Estimated by a model fitted to DFT

Compound	Method	Work of separation [J/m²]
Ta₆S (001)/NiSi₂ (111) junction	surrogate r2SCAN+rVV10	4.2
Cs₂P₃ (001)/hexagonal MoTe₂ (0001) junction	surrogate r2SCAN+rVV10	0.2
Fm-3m RbCl(100) on Pbcn AlTaO4(010)	surrogate r2SCAN+rVV10	0.9
Ni₃B (010)/WC (112̄0) junction	surrogate r2SCAN+rVV10	5